- YCa5 intermetallic (space group #191): ML-PBEsol + SOC bulk resistivity at room temperature 41 uOhm cm
- CdxMg1−xS (x = 0.1875)/AlxGa1−xAs (x = 0.6875) heterostructure, (001) orientation, at the in-plane lattice constant of Al0.3125Ga0.6875As: ML-HSE06 + SOC (remark: this method failed a lab check) valence-band offset (first layer minus the second layer) -2.0 eV
- Ti2GaGeC (space group Pnma): ML-r²SCAN modulus of rigidity (G) 89 GPa
- PbZr3O7 (space group P21/m), (100) surface: an ML model of the study of adsorption in HSE06 (starting from r2SCAN's structures) HSE06 adsorption energy of OH 1.8 eV
- Sc2Au3Zn (space group Cmce), (100) surface: ML-r²SCAN E_vac − EF 4.1 eV
- Mo2B on CdSe(10-10): ML-r²SCAN energy per unit interface area 1.6 J m⁻²
- TiVSn4IrC3 (space group #186): ML-r2SCAN+rVV10 B0 125 GPa
- rubidium cobalt oxide (Rb2Co3O8) (space group #186): ML-r2SCAN+U predicted band gap Eg 1.0 eV
- Cu2Ag5 intermetallic (space group #12), (100)-oriented surface: ML-r²SCAN specific surface energy 1.1 J m⁻²
- ZrAg–Cd2SeTe(110) interface: ML-r²SCAN energy per unit interface area -0.3 J m⁻²
- Fm-3m Xe(100) on P-4m2 Ga2AsP(001) [zincblende (100)]: ML-r2SCAN+rVV10 with HSE06 band edges valence-band offset (film minus the substrate) -3.4 eV
- orthorhombic PdSi(011)/rock-salt MgO(100) interface: ML-r2SCAN+rVV10 with HSE06 band edges (remark: this method failed a lab check) electron Schottky barrier 3.0 eV
- amorphous Al0.8Ta0.2O1.46N0.16 on Si: ML-r2SCAN with hybrid band edges (remark: a learned potential made the glass; this method failed a lab check) conduction-band offset (insulator minus the semiconductor) 1.2 eV
- yttrium tantalum rhodium sulfide (Y30Ta2Rh3S20) (space group #187): ML-r²SCAN Drude plasma frequency 1.7 eV
- CaY4Mn3Te4SeS3 (space group #14): ML-r²SCAN electron effective mass 1.3 m_e
- MnP2O7 (space group #14), (100)-oriented surface, from the bulk band edges: ML-r2SCAN+U ionization energy 9.2 eV
- U2La3Sn3 intermetallic (space group #193): ML-r²SCAN modulus of rigidity (G) 30 GPa
- monolayer Bi2Te3/Os(0001): ML-r2SCAN+rVV10 work per unit area to rigidly separate the interface 1.9 J m⁻²
- PbZrxTi1−xO3 (x = 0.5)/SrSnO3 heterostructure, (001) orientation, at the in-plane lattice constant of BiInO3: an ML model of a dielectric-dependent hybrid + SOC (remark: this method failed a lab check) conduction-band offset (second layer minus the first layer) -0.6 eV
- CdGa4Sb4Se (space group R3m), Sb vacancy, in the growth that favours it most: ML-r2SCAN+rVV10 with HSE06 band edges (remark: further charges may be stable) defect formation energy at mid-gap 2.0 eV
- tetragonal SrGa4(103)/monoclinic ZrO2(110), coincidence cell 2: ML-r2SCAN+rVV10 (remark: this method failed a lab check) work of separation per unit area 1.0 J m⁻²
- hexagonal BaAgSb(10-10)/tetragonal AuI(001) interface, coincidence cell 2: ML-r2SCAN+rVV10 with HSE06 band edges valence-band offset (film minus the substrate) 1.7 eV
- zinc platinum silicide (ZnPtSi) (space group #62): ML-r²SCAN Drude plasma frequency 5.4 eV
- LuAg(CO3)2 (space group #15), (001)-oriented surface, from the bulk band edges: ML-HSE ionization energy 8.0 eV